At the ML-r2SCAN meta-GGA level, Ba6YSc(BO3)6 (R-3) shows an ε_0 − ε_∞ of 8.6.
At the ML-r2SCAN+U and HSE06 level, MgTlTi(PO4)3 (R3c) shows an ε_0 − ε_∞ of 8.0.